Surrogate-model predictions

| Formula | Symmetry | System | Method | Remark | Result |
|---|---|---|---|---|---|
| ZrO2 | P42/nmc | N migration by the vacancy mechanism, tetragonal, on O's site, paired with a vacancy of O, charge +1 | estimated r2SCAN meta-GGA | - | migration barrier 1.14 eV |
| m-hafnia | - | As_Hf-Be_Hf | estimated HSE06 hybrid DFT | - | binding energy (positive if they attract) (As_Hf(-1) + Be_Hf(-2) → As_Hf–Be_Hf(-3)) 0.14 eV |
| 4H-silicon carbide | - | substitutional vanadium on the Si site next to a Be interstitial | surrogate HSE06 hybrid DFT | shallow levels aren't counted | transition level below conduction band (+3/+2) 3.07 eV |
| zinc blende SiGe | - | Sc_Si-K_i, atomically ordered alloy | estimated HSE06 hybrid DFT | - | binding energy (positive if they attract) (Fermi level at mid-gap) 0.52 eV |
| carbon | Fd-3m | Cl_C-H_i | ML-HSE06 hybrid DFT | - | binding energy (positive if they attract) (Cl_C(0) + H_i(0) → Cl_C–H_i(0)) 3.66 eV |
| gallium nitride | - | Mo_Ga-Na_i | estimated HSE06 hybrid DFT | shallow levels aren't counted | transition level above valence band (+2/+1) 1.98 eV |
| LaAlO3 | R-3c | Zr migration by the interstitial mechanism, rhombohedral, charge +4 | surrogate HSE06 hybrid DFT | - | migration barrier 2.84 eV |
| MoS2 | P63/mmc | P migration by the interstitial mechanism, bulk 2H, charge +1 | surrogate r2SCAN meta-GGA | - | migration barrier 1.1 eV |
| IGZO | P2/m | Fe_i-O_i, atomically ordered alloy | ML-estimated HSE06 hybrid DFT | - | binding energy (positive if they attract) (Fermi level at mid-gap) 0.62 eV |
| aluminum nitride | - | O_N-Ta_Al | ML-HSE06 hybrid DFT | - | binding energy (positive if they attract) (O_N(+1) + Ta_Al(0) → O_N–Ta_Al(+1)) 0.55 eV |
| gallium phosphide | - | Sn_Ga-Sn_Ga | ML-predicted HSE06 hybrid DFT | - | binding energy (positive if they attract) (Fermi level at the valence band's top) -0.34 eV |
| rutile titanium dioxide | - | C_O-Sb_Ti | surrogate HSE06 hybrid DFT | - | binding energy (positive if they attract) (C_O(+6) + Sb_Ti(+1) → C_O–Sb_Ti(+7)) -0.24 eV |
| Si2N2O | Cmc21 | C on O's site next to Sr on Si's site | surrogate HSE06 hybrid DFT | - | binding energy (positive if they attract) (C_O(0) + Sr_Si(-1) → C_O–Sr_Si(-1)) 1.55 eV |
| β-silicon nitride | P6_3/m | Mg_Si-Re_Si | surrogate HSE06 hybrid DFT | shallow levels aren't counted | transition level above valence band (-2/-3) 5.26 eV |
| beta-Ga2O3 | C2/m | Nb on Ga's site next to Sr on Ga's site | ML-estimated HSE06 hybrid DFT | shallow levels aren't counted | transition level above valence band (+2/+1) 0.31 eV |
| θ-aluminum oxide | - | Pt hopping between interstitial positions, q = +1 | estimated HSE06 hybrid DFT | - | migration barrier 0.62 eV |